| formula | method | remark | ideal work of separation with unrelaxed surfaces [J m-2] |
|---|---|---|---|
| interface between crystalline TiZrC2 and HfO2, interfacial oxygen 7 nm⁻² | ML-r2SCAN | a learned potential made the glass | 2.97 |
| Ag3Ir on amorphous Al2O3 | ML-r2SCAN | a learned potential made the glass | 0.61 |
| interface between largely disordered Ni3Hf and HfSiO4 | ML-r2SCAN | a learned potential made the glass | 2.62 |
| crystalline Rh3Hf on amorphous HfSiO4 | ML-r2SCAN | a learned potential made the glass | 1.86 |
| interface between Tl3Ta and ZrO2 | ML-r2SCAN | a learned potential made the glass | 0.49 |
| interface between crystalline Nb3MoC4 and Al2O3, interfacial oxygen 2 nm⁻² | ML-r2SCAN | a learned potential made the glass | 2.30 |
| interface between NbSi and SiO2 | ML-r2SCAN | a learned potential made the glass | 0.68 |
| AuMn on amorphous SiO2 | ML-r2SCAN | a learned potential made the glass | 0.12 |